At the ML-r²SCAN with HSE06 band edges level, lithium replacing zinc (Li$_{Zn}$) in BeSe$_4$Zn$_3$ (P$\bar{4}$3m, #215) (growth conditions giving the lowest defect formation energy) (remark: further charges may be stable) shows a formation energy with Fermi level in mid gap of -0.27 eV. According to an ML model of the study of a defect (r²SCAN, against HSE06's band edges), S on Si's site in Si (Cmcm) (remark: further charges may be stable) has a defect's formation energy in mid-gap, under the growth that favours it of 2.29 eV.